A machine-learned model estimated all of the following values to approximate the stated functional; they are not calculations or measurements. Some random noise has been added.

This section concerns substitutional In at the plane of contact between LaGe and SiGe(110) (remark: an idealized interface), whose dopant segregation energy (positive if the dopant prefers the semiconductor interior to every interface site) in surrogate r2SCAN is -1.0 eV.
For the Er (hcp)/Si(001) interface with B substituting for Si (remark: an idealized interface), surrogate r2SCAN gives the best-site segregation energy as -0.33 eV.
Question: For the Cl_i defect at the buried interface of Ni₃Ge (Cu3Au type)-covered Ge(001) (remark: an idealized interface), what is the interface segregation energy (referenced to the dopant inside the semiconductor, negative if the best interface site attracts it) in surrogate r2SCAN? Answer: about -2.4 eV.
In surrogate r2SCAN, the minimum segregation energy (interface minus semiconductor interior, at the most favourable site) associated with a single Cu interstitial at the plane of contact between Ti₅Sn₃ and Si(111) (remark: an idealized interface) is -2.1 eV.
The surrogate r2SCAN prediction for the solute segregation energy (energy with the dopant at its preferred interface site less that with it in the semiconductor) of the NbGe₂/Ge(110) interface with substitutional C (remark: an idealized interface) is -0.48 eV.
The surrogate r2SCAN best-site segregation energy (interface minus semiconductor interior) for an interstitial Al atom at the buried interface of a-TaYO₄-covered Si(001) (remark: an idealized interface; a learned potential made the glass) is about -2.7 eV.
Here the segregation energy (final minus initial energy as the dopant leaves the semiconductor interior for the best interface site) for a single S atom replacing Si sitting between the ScPd₃ (relaxed from COD 1523568) film and the Si(111) surface (remark: an idealized interface) is given by surrogate r2SCAN as -2.4 eV.
Surrogate r2SCAN | the Ge-on-Si substitution at the boundary between Si(001) and a film of Ti₃Cu₄ (remark: an idealized interface) | interfacial segregation energy (energy at the preferred interface site, taking the semiconductor interior as zero) | about 0.2 eV
Going by surrogate r2SCAN, the interfacial segregation energy for a single As atom replacing Ge at the boundary between Ge(111) and a film of Al (remark: an idealized interface) should be about -1.6 eV.
Next is Be at a site normally held by Si where VIr₃ meets SiGe(110) (remark: an idealized interface), where surrogate r2SCAN puts the energy of segregation (dopant at the optimal interface site minus dopant in the semiconductor) at -0.9 eV.
According to surrogate r2SCAN, the dopant segregation energy (positive if the dopant prefers the semiconductor interior to every interface site) for the Nb interstitial at the PtGe₂/Ge(111) interface (remark: an idealized interface) equals -2.9 eV.
Method: surrogate r2SCAN; property: segregation energy (energy change on moving the dopant from inside the semiconductor to its most stable interface site); structure: EuSi₂ on Si(110) with interstitial S at the interface (remark: an idealized interface); value: -4.42 eV.
Method: surrogate r2SCAN; property: segregation energy (dopant energy at the best interface site minus that inside the semiconductor); structure: the WB (relaxed from COD 9008954)/Si(001) interface with an extra Co atom between lattice sites (remark: an idealized interface); value: about -2.1 eV.
System: B occupying one Si site at the plane of contact between Ta (bcc) and SiGe(001) (remark: an idealized interface); functional: surrogate r2SCAN; segregation energy (negative when the best interface site is more stable than a site inside the semiconductor): -0.6 eV.
Estimated segregation energy (final minus initial energy as the dopant leaves the semiconductor interior for the best interface site) for the Pd_i defect at the interface of W on Ge(111) (remark: an idealized interface) (surrogate r2SCAN): -1.6 eV.
For a single Ta interstitial at the junction of ErSi and SiGe(001) (remark: an idealized interface), the segregation energy (minimum dopant energy over interface sites minus its energy within the semiconductor) at the surrogate r2SCAN level of theory is about -2.0 eV.
